## Ni2SbS4 (#74), (001)-oriented surface
ML-r²SCAN+rVV10 results
surface energy: 0.54 J/m2

## Zr3N2Sb2 (#166), (11-20)-oriented surface
ML-DFT-r2SCAN results
surface energy: 0.98 J/m2

## Mo6AcS8 (#148), (11-20)-oriented surface
ML-DFT-r2SCAN results
surface energy: 0.63 J/m2

## RbAu3Cr2 (Pnma), (101) surface
ML-DFT-r2SCAN results
surface energy: 0.65 J/m2

## DyMn2O5 (Pbam), (101) surface
ML-DFT-r2SCAN results
surface energy: 1.45 J/m2

## Ni4MgP2 (#166), (10-14)-oriented surface
ML-DFT-r2SCAN results
surface energy: 1.26 J/m2

## Zr2FeSbO8 (#3), (111)-oriented surface
ML-r²SCAN+U results
surface energy: 1.29 J/m2

## Pd2Se (#166), (0001)-oriented surface
ML-DFT-r2SCAN results
surface energy: 0.51 J/m2

## Zn2NbSr8Si7 (#59), (010)-oriented surface
ML-DFT-r2SCAN results
surface energy: 0.71 J/m2

## Ni2ZrY (#11), (20-1)-oriented surface
ML-DFT-r2SCAN results
surface energy: 1.50 J/m2

## Ge24AsO47 (#1), (001)-oriented surface
ML-DFT-r2SCAN results
surface energy: 0.68 J/m2

## Os4Lu3Si13 (#223), (100)-oriented surface
ML-DFT-r2SCAN results
surface energy: 1.56 J/m2

## Rh3Sc4 (#148), (10-10)-oriented surface
ML-DFT-r2SCAN results
surface energy: 1.49 J/m2

## CsKN2O6 (#15), (112)-oriented surface
ML-DFT-r2SCAN results
surface energy: 0.15 J/m2

## Cs2K2PdSe2Cl2 (Pbam), (110) surface
ML-r²SCAN+rVV10 results
surface energy: 0.36 J/m2

## YLuLa2O6 (Pmn21), (010) surface
ML-DFT-r2SCAN results
surface energy: 1.12 J/m2